Compound & Space group & System & Method & Remark & Result \\
\hline
a-Nb$_{0.52}$P$_{0.3}$Ge$_{0.18}$O$_x$ & - & - & ML-r2SCAN with HSE06's shift & a learned potential made the glass; this method failed a lab check & estimated Tauc gap 4.3 eV \\
As1 Se8 & I4/mmm & (0 0 1) surface plane & ML-r²SCAN & - & surface energy 0.1 J/m2 \\